Surrogate-model predictions

Compound & Functional & Remark & Result \\
\hline
F-43m BN(110) on Pnma Ba3GeO(010) & estimated r2SCAN+rVV10 & - & ideal work of separation (W$_{sep}$) 0.8 J m-2 \\
Fe(110) on SnO2(101) (rutile structure) & estimated r2SCAN+rVV10 & this method failed a lab check: a work of adhesion's change between two substrates & separation work 2.9 J m-2 \\
SrPd$_{2}$(111) on an Ir(111) substrate & estimated r2SCAN+rVV10 & - & ideal work of separation (W$_{sep}$) 3 J m-2 \\
TaSi$_{2}$(0001) on a VTc(111) substrate & estimated r2SCAN+rVV10 & - & ideal work of separation (W$_{sep}$) 4.8 J m-2 \\